Machine-learning estimates, not calculations

Si2N2O (Cmc21), S on O's site next to a vacancy of Si
functional: ML-HSE06
binding energy of the complex for S_{O}^{×} + v_{Si}′′ -> (S_{O}-v_{Si})′′ (energy released on pairing): 3.67 eV

CdTe (F-43m), B migration by the interstitial mechanism, zinc-blende, charge -1
functional: ML-r²SCAN
migration barrier: 0.76 eV

3C-carborundum, defect pair of substitutional Co on the Si site and substitutional Ga on the C site
functional: ML-estimated HSE06
binding energy of the complex for neutral defects (energy released on pairing): 1.5 eV

wurtzite zinc(II) oxide, defect pair of substitutional P on the O site and interstitial Zn
functional: ML-predicted HSE06
binding energy of the complex for P_{O}^{•} + Zn_{i}^{••} -> (P_{O}-Zn_{i})^{•••} (energy released on pairing): -0.18 eV

zincblende boron nitride (F-43m, cubic), Ca interstitial migration, q=+2
functional: ML-HSE06
migration barrier: 2.04 eV

rutile titania (P42/mnm, tetragonal), Au interstitial migration, q=-1
functional: ML-estimated r²SCAN
migration barrier: 1.18 eV

ZB gallium(III) arsenide, defect pair of substitutional Ca on the Ga site and an interstitial Cl atom
functional: ML-estimated HSE06
binding energy of the complex for Ca_{Ga}′ + Cl_{i}′ -> (Ca_{Ga}-Cl_{i})′′ (energy released on pairing): 0.12 eV

baddeleyite-type hafnium dioxide, defect pair of substitutional I on the O site and an interstitial F atom
functional: ML-estimated HSE06
binding energy of the complex for I_{O}^{•} + F_{i}′ -> (I_{O}-F_{i})^{×} (energy released on pairing): 0.93 eV

hexagonal La2O3 (P-3m1), B on La's site next to a vacancy of O
functional: ML-estimated HSE06
binding energy of the complex for B_{La}′ + v_{O}^{×} -> (B_{La}-v_{O})′ (energy released on pairing): 0.63 eV

ordered Hf0.5Zr0.5O2 (Pc, monoclinic), defect pair of substitutional Be on the Zr site and an interstitial C atom, an ordered alloy
functional: estimated HSE06
binding energy of the complex for neutral defects (energy released on pairing): 6.61 eV

GaSb (F-43m), Ar migration by the interstitial mechanism, zinc-blende, charge 0
functional: surrogate r²SCAN
migration barrier: 0.89 eV

diamond-cubic germanium (Fd-3m, cubic), Sn–vacancy pair moving on the Ge sublattice, q=+2
functional: surrogate HSE06
migration barrier: 1.39 eV

bixbyite indium sesquioxide, defect pair of substitutional Mg on the In site and interstitial O
functional: ML-estimated HSE06
binding energy of the complex for neutral defects (energy released on pairing): 1.4 eV

zinc-blende ZnSe (F-43m), Ga on Zn's site next to Li on Zn's site
functional: ML-predicted HSE06
binding energy of the complex for Fermi energy at the valence band edge (energy released on pairing): 0.44 eV

theta-aluminium oxide (C2/m, monoclinic), defect pair of substitutional C on the O site and substitutional F on the O site
functional: ML-HSE06
remark: shallow levels aren't counted
(+5/+4) level relative to the valence band maximum: 0.87 eV

TiN (Fm-3m), O migration by the vacancy mechanism, rock-salt, on Ti's site, paired with a vacancy of Ti
functional: estimated r²SCAN
migration barrier: 4.09 eV